* Na2MgSe2 [Ibam]: ML-r2SCAN+rVV10 predicted bandgap energy 2.81 eV
* CaIn5O8 [P4332]: ML-r2SCAN formation energy per atom -1.93 eV per atom
* Sn2S3(001)/ZnGeO3(0001) heterojunction: ML-r2SCAN+rVV10 with HSE06 band edges valence band step from ZnGeO3 to Sn2S3 1.83 eV
* two-layer TaOsTe4 slab: ML-r2SCAN+rVV10 (remark: this method failed a lab check) work of adhesion 0.364 J m-2
* Ca2SiO4(010)/AlGa3N4(010) [wurtzite (11-20)] heterojunction: ML-r2SCAN+rVV10 with HSE06 band edges valence band step from AlGa3N4 to Ca2SiO4 -1.13 eV
* SrAg4As [#216]: ML-r2SCAN predicted bandgap energy 0.00 eV
* YSe(100)/WSi2(110): ML-r2SCAN+rVV10 (remark: this method failed a lab check) interfacial work of separation 1.92 J m-2
* P42/mnm MnF2(100) on R-3c Al2O3(11-23): ML-r2SCAN+rVV10 with HSE06 band edges valence band step from Al2O3 to MnF2 1.06 eV
* Hf(0001)/Li2O(111) stack: ML-r2SCAN+rVV10 with HSE06 band edges (remark: this method failed a lab check) Schottky barrier height for electrons 3.26 eV
* HfSe3 (hafnium triselenide) [#14]: ML-HSE06 with spin-orbit coupling where it matters, averaged at 300 K average hole effective mass (HSE06) 0.60 m0
* Nd3NiAlS7 [#173]: ML-HSE06 (remark: 4f levels left out) predicted bandgap energy 2.86 eV
* ZnFe5(001) surface [#65]: ML-r2SCAN vacuum work function 4.30 eV
* Ba2FeScO6 [#225]: ML-HSE06 ε_∞ 6.28
* Hf2Mg15Te3Rh3S24 [#25]: ML-r2SCAN bulk modulus K 68 GPa
* Ba2InAl7(111) surface [#61]: ML-r2SCAN vacuum work function 3.37 eV
* ZrTa5C2 [#5], zirconium–carbon anti-site defect pair, charge: 0: ML-r2SCAN energy cost of swapping two nearby atoms 6.33 eV
* N12H12GdNaO12 [#20]: ML-r2SCAN+rVV10 m_e* 10.7 m0
* a-As0.41Sb0.09P0.08S0.42: ML-r2SCAN+rVV10 (remark: a learned potential made the glass) Young's modulus (Y) 19.2 GPa
* YVO4(110)/ZnWO4(010) heterojunction: ML-r2SCAN+rVV10 with HSE06 band edges valence band step from ZnWO4 to YVO4 -0.34 eV
* Fe0.8Ti0.03B0.17 amorphous alloy: ML-r2SCAN (remark: a learned potential made the glass) energy of formation ΔE_f 0.04 eV per atom
* a-Ga0.06Ge0.08Si0.36Te0.4Se0.1: an ML model of a learned potential density (d) 4.21 g/cm^3
* RbK2InCl4(001) surface [#10]: ML-r2SCAN+rVV10 surface energy 0.24 J m-2
* amorphous Zr42Si31La27 oxide: ML-r2SCAN with HSE06's shift (remark: a learned potential made the glass; this method failed a lab check) predicted Tauc gap energy E_T 5.52 eV
* amorphous Si49Al42Ti9 oxynitride with 34% N: an ML model of a learned potential density (d) 2.84 g/cm^3